Neither calculated nor measured, every value below is a machine-learned model's estimate of what the named method would find. Some random noise has been added.

Modelling Si on the N sublattice paired with the H_N substitutional defect at nearest-neighbour distance in bulk hexagonal BN with surrogate HSE06, one finds that the binding energy (energy released when two neutral defects form a neutral pair) is 3.7 eV.
If you need the pair binding strength (energy by which the neutral pair lies below its separate neutral constituents) for the nearest-neighbour configuration of the Mn interstitial and an interstitial N atom in Y2O3 (Ia-3), surrogate HSE06 gives about 5.1 eV.
For a system consisting of a complex of the Cl-on-O substitution and the Sc interstitial at nearest-neighbour separation in LaAlO3 (R-3c), the surrogate HSE06 association energy (energy released on pairing, with all species neutral) is about -0.45 eV.
In the surrogate HSE06 description of a single Co atom replacing Y and the Y monovacancy on neighbouring sites in bixbyite Y2O3, the pair dissociation energy (energy needed to split the neutral pair into isolated neutral defects) is about 0.40 eV.
What does surrogate HSE06 give for the defect-pair binding energy (all species neutral, positive for attraction) of the Sc interstitial as a nearest neighbour of an extra W atom between lattice sites in fluorite CeO2? 0.43 eV.
Density functional theory with surrogate HSE06 puts the neutral binding energy (referenced to the two isolated neutral defects, positive if pairing is favoured) for one Se atom in place of a host O atom paired with the O interstitial at nearest-neighbour distance in Al2O3 (R-3c) at about -0.2 eV.
Based on surrogate HSE06, the binding energy (cost of moving the two defects far apart, all species neutral) for substitutional Cr on the Ti site immediately neighbouring the V_O defect in TiO2 (P42/mnm) is estimated at about 2.0 eV.
What does surrogate HSE06 give for the pair binding strength (energy by which the neutral pair lies below its separate neutral constituents) of the first-neighbour pair formed by a single C atom replacing O and one N atom in an interstitial position in monoclinic ZrO2? 4.6 eV.
